WSb2O6 (P2_1/c, monoclinic), (10-1)-oriented surface, from the bulk band edges / ML-hybrid DFT (HSE06) / ionization potential 7.24 eV
CdAlGeAs3 (Pc, monoclinic), (111)-oriented surface, from the bulk band edges / ML-r2SCAN+rVV10 / ionization potential 5.02 eV
Ra6GeSb3Br2F5 (P3, trigonal), (0001)-oriented surface, from the bulk band edges / ML-r2SCAN+rVV10 / ionization potential 3.50 eV
La3BiSe6 (Pnnm, orthorhombic), (001)-oriented surface, from the bulk band edges / ML-hybrid DFT (HSE06) / ionization potential 5.13 eV
Si2N2Te (Cmc2_1, orthorhombic), (130)-oriented surface, from the bulk band edges / ML-hybrid DFT (HSE06) / ionization potential 5.93 eV
Ga2SnTe (I-42d, tetragonal), (001)-oriented surface, from the bulk band edges / ML-hybrid DFT (HSE06) / ionization potential 4.60 eV
Na2ZrMo3O12 (I-4m2, tetragonal), (001)-oriented surface, from the bulk band edges / ML-hybrid DFT (HSE06) / ionization potential 8.69 eV
Gd2Mn2O7 (P2_1, monoclinic), (100)-oriented surface, from the bulk band edges / ML-DFT (r2SCAN) / ionization potential 5.43 eV
ordered Hg0.5Cd0.5S (Cm, monoclinic), (11-4)-oriented surface, from the bulk band edges / ML-hybrid DFT (HSE06) / ionization potential 6.30 eV
BaZnFeF7 (P21/c), (001) surface, from the bulk band edges / ML-r2SCAN+U / ionization potential 8.03 eV
Ca3Y2O6 (I4/mmm, tetragonal), (001)-oriented surface, from the bulk band edges / ML-DFT (r2SCAN) / ionization potential 4.89 eV
Mg2SbN3 (Cmc2_1, orthorhombic), (110)-oriented surface, from the bulk band edges / ML-DFT (r2SCAN) / ionization potential 5.59 eV
CsAg(BF4)2 (R-3, rhombohedral), (0001)-oriented surface, from the bulk band edges / ML-hybrid DFT (HSE06) / ionization potential 7.89 eV
K2Cu2TiS4 (P42/mcm), (110) surface, from the bulk band edges / ML-DFT (r2SCAN) / ionization potential 3.76 eV
AgHg2LaS4 (I-42m, tetragonal), (001)-oriented surface, from the bulk band edges / ML-DFT (r2SCAN) / ionization potential 5.65 eV
BiPbBS4 (P2_1, monoclinic), (10-1)-oriented surface, from the bulk band edges / ML-r2SCAN+rVV10 / ionization potential 5.67 eV